These calculated values have been blurred a little, so none is exact

We ran approximate DFT-HSE06 on C at the O position next to C at the O position in ferroelectric orthorhombic hafnia (remark: a level of C_O–C_O may be missing) and found that its binding energy (positive if they attract) (C_O(+1) + C_O(+1) → C_O–C_O(+2)) is 5.77 eV.

We ran approximate DFT-HSE06 on Li at the Ga position next to a H interstitial in hexagonal gallium nitride and found that its binding energy (positive if they attract) (Fermi level at the valence band's top) is 1.34 eV.

When Al at the B position next to Al at the B position in h-boron nitride is calculated with approximate DFT-HSE06 (remark: Al_B–Al_B(0) has rearranged away from the named sites), the binding energy (positive if they attract) (between neutral defects) is 0.43 eV.

When W at the Hf position next to an O vacancy defect in monoclinic ordered Hf0.5Zr0.5O2 (space group No. 7) (ordered alloy phase) is calculated with approximate DFT-HSE06 (remark: some electrons of W_Hf–v_O(-3) may be the host's own), the transition level above valence band (-2/-3) is 5.28 eV.

We ran approximate DFT-HSE06 on As at the Si position next to antisite C on the Si sublattice in 4H-silicon carbide (space group No. 186) and found that its binding energy (positive if they attract) (As_Si(+1) + C_Si(0) → As_Si–C_Si(+1)) is 0.38 eV.

We ran approximate DFT-HSE06 on Ti at the Al position next to Zr at the Al position in α-aluminum oxide and found that its transition level above valence band (+2/+1) is 3.3 eV.

We ran approximate DFT-HSE06 on Hf on Ge's site next to P on Ge's site in α-quartz GeO2 (space group P3121) and found that its binding energy (positive if they attract) (Hf_Ge(0) + P_Ge(+1) → Hf_Ge–P_Ge(+1)) is 0.28 eV.

When a substitutional Ge atom next to a substitutional N atom in diamond (carbon) is calculated with approximate DFT-HSE06, the binding energy (positive if they attract) (Fermi level at the conduction band's bottom) is 1.6 eV.